Machine-learning estimates, not calculations

{"formula": "cubic MgO", "sg": "Fm-3m, no. 225", "case": "C dopant on a Mg site adjacent to the Li interstitial", "xc": "surrogate HSE06", "binding energy ((C_Mg–Li_i) (q = 0) formed from C_Mg (q = -1) + Li_i (q = +1), energy cost of separating the pair) [eV]": 1.47}
{"formula": "monoclinic InGaZnO4", "sg": "P2/m, no. 10", "case": "Ba dopant on a Zn site adjacent to a Zr dopant on a Ga site, an ordered alloy", "xc": "ML-predicted HSE06", "binding energy (n-type limit, EF = Ec, energy cost of separating the pair) [eV]": 0.18}
{"formula": "beta-Ga2O3", "sg": "C2/m, no. 12", "case": "Ca dopant on a Ga site adjacent to a Si dopant on a Ga site", "xc": "estimated HSE06", "binding energy (neutral pair from neutral constituents, energy cost of separating the pair) [eV]": 3.98}
{"formula": "monoclinic HfO2", "case": "Ca dopant on a Hf site adjacent to a Te dopant on an O site", "xc": "estimated HSE06", "binding energy ((Ca_Hf–Te_O) (q = +4) formed from Ca_Hf (q = 0) + Te_O (q = +4), energy cost of separating the pair) [eV]": 3.38}